Machine-learning estimates, not calculations

Within ML-estimated HSE06, the Ti_Sn-N_i pair in rutile SnO2 (remark: shallow levels aren't counted) is found to have a transition level above valence band (+3/+2) of 0.6 eV.
A single Be interstitial and one B atom in place of a host Si atom side by side in Si2N2O (space group Cmc21) was studied in ML-predicted HSE06, where its complex binding energy with E_F at the conduction band's bottom equals 0.22 eV.
Within surrogate HSE06, interstitial Fe adjacent to Al on the In sublattice in crystalline InGaZnO4, with Ga and Zn ordered in rows is found to have a binding energy of the complex formed via Al_In(0) + Fe_i(+4) → Al_In–Fe_i(+4) of 0.62 eV.
The C_O-Na_Zr complex in HfZrO4 (space group Pc) (an ordered alloy) was studied in estimated HSE06, where its binding energy (positive if they attract) (C_O(-2) + Na_Zr(-3) → C_O–Na_Zr(-5)) equals -1.5 eV.